Values estimated by a neural network.

P2/c GdTaO4(001) on P21/m PbTi3O7(100)
functional: ML-r²SCAN+rVV10
remark: this method failed a lab check
separation work: 0.83 J/m^2

P63mc MgTe(11-20) on P63/mmc Zr(0001)
functional: ML-r²SCAN+rVV10
remark: this method failed a lab check
separation work: 1.73 J/m^2

B32 LiGa(110) on pyroxene-type BiGaO3(001), coincidence cell 2
functional: ML-r²SCAN+rVV10
remark: this method failed a lab check
separation work: 1.36 J/m^2

MAX-phase Ti2GaN(0001) on rhombohedral BaTiO3(11-20), coincidence cell 2
functional: ML-r²SCAN+rVV10
remark: this method failed a lab check
separation work: 2.67 J/m^2